Estimates for ideal, clean interfaces

We ran surrogate r²SCAN+rVV10 on a film of tetragonal BaTiO₃(110) on tetragonal SnF₄(001) and found that its work of separation is 0.45 J/m².